tetragonal Ta₄FeP in P4/mcc, (211) surface | ML-r2SCAN meta-GGA | surface energy: 2.54 J/m2